| formula | symmetry | case | functional | remark | result |
|---|---|---|---|---|---|
| Ca2O5W | P21/c, no. 14 | Ca self-interstitial (Ca_i) | ML-r²SCAN+rVV10 with HSE06 band edges | further charges may be stable | transition level ε(+/0) measured from the VBM 4.03 eV |
| HfUH4 | Fm-3m | - | ML-r2SCAN | - | electrical resistivity at 300 K 33.3 μΩ-cm |
| HfV2H4 | I41/a | - | ML-PBEsol | - | electrical resistivity at 300 K 27.7 μΩ-cm |
| ordered Sn0.5Ge0.5O2 | Cmmm, no. 65 | Ge self-interstitial (Ge_i) | ML-HSE06 | further charges may be stable | transition level ε(+/0) measured from the VBM 2.99 eV |
| AgLa2Pd2 | P4/mbm, no. 127 | (201) slab | ML-r2SCAN | - | vacuum work function 2.95 eV |
| Co2FeAu3O6 | C2/m | - | ML-r²SCAN+U | - | bulk modulus 189 GPa |
| C15H17AgN2O2Se | P-1, no. 2 | - | ML-r²SCAN+rVV10 | - | formation energy -0.10 eV per atom |
| orthorhombic TiGe2(111) on a thortveitite-type In2Si2O7(110) substrate, fit 2 | - | - | ML-r²SCAN+rVV10 with HSE06 band edges | this method failed a lab check | n-type barrier height 0.86 eV |
| PbHf0.25Sn0.75O3/SrZrO3 on PbHf0.25Sn0.75O3(001) | - | - | an ML model of a dielectric-dependent hybrid with spin–orbit coupling | this method failed a lab check | conduction-band offset (SrZrO3 minus PbHf0.25Sn0.75O3) 1.21 eV |
| amorphous Ge69Se21Te10 | - | - | ML-r²SCAN with HSE06's shift | a learned potential made the glass; this method failed a lab check | estimated Tauc-plot optical bandgap 0.42 eV |
| BaCeRb2Te4 | F-43m, no. 216 | - | ML-HSE06 | - | estimated bandgap energy 1.26 eV |
| RuAl(110) on ThO2(110) (fluorite structure) | - | - | ML-r²SCAN+rVV10 with HSE06 band edges | - | n-type barrier height 2.94 eV |